Estimates for ideal, clean interfaces

ML-predicted r2SCAN+rVV10 predicts that Pm-3m ScPt3(100) on I4/mcm SrS2(112) (remark: this method failed a lab check: work of separation) has a work of separation W_sep of 1.88 J/m². ML-predicted r2SCAN+rVV10 predicts that Pmmn RuB2(001) on P3221 SiO2(10-10) (remark: this method failed a lab check: work of separation) has a work of separation W_sep of 2.28 J/m². ML-predicted r2SCAN+rVV10 predicts that Im-3m Ta(100) on I4/mmm VNi3(112) has a work of separation W_sep of 4.64 J/m². ML-predicted r2SCAN+rVV10 gives Fm-3m MgO(100) on Fd-3m Co3O4(110) a work of separation W_sep of 1.22 J/m². ML-predicted r2SCAN+rVV10 gives P-6m2 WC(11-20) on R-3m RbTmS2(10-14) (remark: this method failed a lab check: work of separation) a work of separation W_sep of 1.56 J/m². ML-predicted r2SCAN+rVV10 predicts that Cmcm LaRh(010) on Pm-3m LuPd(110) has a work of separation W_sep of 1.81 J/m². ML-predicted r2SCAN+rVV10 predicts that P-3m1 Ni2In3(10-10) on P6_3/mmc La(0001) has a work of separation W_sep of 2.76 J/m². ML-predicted r2SCAN+rVV10 predicts that Fm-3m Co(111) on P6/mmm LaGa2(10-12) has a work of separation W_sep of 2.66 J/m². ML-predicted r2SCAN+rVV10 gives Pt3Sn(111) on a rutile-structured MgF2(110) substrate (remark: this method failed a lab check: a work of adhesion's change between two substrates) a work of separation W_sep of 0.52 J/m². ML-predicted r2SCAN+rVV10 predicts that Pm-3m TaIr3(110) on I4_1md TaP(103) has a work of separation W_sep of 4.31 J/m². ML-predicted r2SCAN+rVV10 predicts that P6_3/mmc TiSe(10-10) on Pm-3n W(110) has a work of separation W_sep of 3.01 J/m². ML-predicted r2SCAN+rVV10 predicts that P-42_1c Pd4S(110) on I4/mcm TiSb2(101) has a work of separation W_sep of 3.12 J/m². ML-predicted r2SCAN+rVV10 gives Pm-3m SrTiO3(110) on I-4 Cu2ZnSnSe4(100) a work of separation W_sep of 0.35 J/m². ML-predicted r2SCAN+rVV10 predicts that Pm-3m Ni3Si(100) on P-3m1 SrMg2Bi2(0001) (remark: this method failed a lab check: work of separation) has a work of separation W_sep of 2.2 J/m². ML-predicted r2SCAN+rVV10 predicts that I4/mcm Pt3Ge(101) on Fm-3m Co2MnGa(110) has a work of separation W_sep of 3.73 J/m². ML-predicted r2SCAN+rVV10 gives Pm-3m HoTl(110) on F-43m InSb(110) (remark: this method failed a lab check: work of separation) a work of separation W_sep of 1.37 J/m².